## MgSc4PO8 (R3m)
ML-r²SCAN+U shifted to the HSE06 gap results
refractive index at 589 nm (along c): 2.07

## BeO (P42/mnm)
ML-r²SCAN shifted to the HSE06 gap with spin–orbit coupling results
refractive index at 589 nm (along c): 1.67

## BeCd3Hg4Te8 (P63/mcm, no. 193)
ML-r²SCAN+rVV10 shifted to the HSE06 gap results
refractive index at 589 nm (along c): 3.67

## ordered BaTcBr1.5Cl4.5 (P1, no. 1)
ML-r²SCAN+U+rVV10 shifted to the HSE06 gap results
refractive index at 589 nm (along c): 2.13